Learned estimates of DFT results (not first-principles results):

ML-r2SCAN+rVV10 with HSE06 band edges gives YOF(0001) (rhombohedral oxyfluoride structure) covered by W(110) an electron barrier height of 2.77 eV.
ML-r2SCAN+rVV10 with HSE06 band edges gives ZnWO<sub>4</sub>(010) (wolframite structure) covered by Pd(001) an electron barrier height of 1.04 eV.
ML-r2SCAN+rVV10 with HSE06 band edges gives MgWO<sub>4</sub>(010) (wolframite structure) covered by Re(0001) an electron barrier height of 0.63 eV.
ML-r2SCAN+rVV10 with HSE06 band edges predicts that B<sub>2</sub>O<sub>3</sub>(01−11) (trigonal boria structure) covered by W(110) has an electron barrier height of 3.37 eV.
ML-r2SCAN+rVV10 with HSE06 band edges gives In<sub>2</sub>O<sub>3</sub>(11−20) (corundum structure) covered by Mo(110) an electron barrier height of -0.74 eV.
ML-r2SCAN+rVV10 with HSE06 band edges gives Sn-terminated SrSnO<sub>3</sub>(010) (orthorhombic perovskite structure) covered by Bi(0001) an electron barrier height of 1.00 eV.
ML-r2SCAN+rVV10 with HSE06 band edges gives Sr-terminated SrHfO<sub>3</sub>(010) (orthorhombic perovskite structure) covered by Sb(0001) an electron barrier height of 3.81 eV.
ML-r2SCAN+rVV10 with HSE06 band edges predicts that Re(0001) on Sn-ended SrSnO3(010) (orthorhombic perovskite structure) has an electron barrier height of 0.72 eV.
ML-r2SCAN+rVV10 with HSE06 band edges gives Al-terminated LiAlO<sub>2</sub>(101) (γ-LiAlO2 structure) covered by Rh(111) an electron barrier height of 3.53 eV.
ML-r2SCAN+rVV10 with HSE06 band edges gives Rh(001) on SiC(110) (zinc blende structure) an electron barrier height of 0.93 eV.
ML-r2SCAN+rVV10 with HSE06 band edges predicts that La<sub>2</sub>SiO<sub>5</sub>(−101) (X1 oxyorthosilicate structure) covered by Mo(110) has an electron barrier height of 2.23 eV.
ML-r2SCAN+rVV10 with HSE06 band edges gives Ga<sub>2</sub>O<sub>3</sub>(11−20) (corundum structure) covered by Tl(0001) an electron barrier height of 0.26 eV.